Estimates for ideal, clean interfaces

Crystal, Functional, Remark, Ideal work of separation [J m⁻²]
CuPd (110) in contact with Mg-terminated MgB2 (0001), estimated r²SCAN+rVV10, "this method has passed no lab check, and failed one on pairs that react", 3.48
V3B2 (100) grown on Ag2BaGeS4 (110), estimated r²SCAN+rVV10, this method failed a lab check: work of separation, 2.47
Ce (111) in contact with Y2Si2O7 (111), estimated r²SCAN+rVV10, this method failed a lab check: a work of adhesion's change between two substrates, 1.51
TaTe4 (100) grown on ScRh3 (111), estimated r²SCAN+rVV10, -, 1.88
AuZn (100) grown on ZnSb (100), estimated r²SCAN+rVV10, this method failed a lab check: work of separation, 1.17
BaNbO3 (100) grown on CaHBr (001), estimated r²SCAN+rVV10, this method failed a lab check: work of separation, 0.58
Ca3Ti2O7 (100) grown on Ar (100), estimated r²SCAN+rVV10, -, 0.19
Nb2B3 (111) grown on TaRuSb (110), estimated r²SCAN+rVV10, this method failed a lab check: work of separation, 3.24
Fd-3m YRh2(100) on Fm-3m ScSb(100), estimated r²SCAN+rVV10, -, 2.16
Ag (111) grown on SrIn2O4 (100), estimated r²SCAN+rVV10, this method failed a lab check: work of separation, 1.44
Sc (0001) in contact with Li3PO4 (010), estimated r²SCAN+rVV10, this method failed a lab check: a work of adhesion's change between two substrates, 0.9
Fm-3m PtSn2(110) on Cmc21 K2Se3(110), estimated r²SCAN+rVV10, this method failed a lab check: work of separation, 0.54
In (101) grown on Ba2ZnAs2 (110), estimated r²SCAN+rVV10, this method failed a lab check: work of separation, 0.83
LuRh2 (110) grown on Hf5Te4 (100), estimated r²SCAN+rVV10, -, 2.04
BaMg2As2 (0001) grown on MgTiO3 (0001), estimated r²SCAN+rVV10, -, 1.24
ZrGe (001) grown on Mo3Si (110), estimated r²SCAN+rVV10, -, 3.85
Cu (111) grown on LaSn3 (111), estimated r²SCAN+rVV10, -, 2.23
Pm-3m PrHg(110) on P63/mmc Nd(0001), estimated r²SCAN+rVV10, -, 1.84
Cu2ZnSiS4 (010) grown on AgCu2PS4 (010), estimated r²SCAN+rVV10, -, 0.77
LiNbO2 (0001) grown on MoSe2 (0001), estimated r²SCAN+rVV10, -, 0.65
LiO (0001) grown on rhombohedral LaAlO3 (0001), estimated r²SCAN+rVV10, -, 1.23
GdScO3 (001) grown on Na2PtO2 (001), estimated r²SCAN+rVV10, -, 1.07
Nb3Au (110) grown on Ir2Si (100), estimated r²SCAN+rVV10, -, 5.65
CuAu3 (111) grown on V3Sb (100), estimated r²SCAN+rVV10, -, 2.93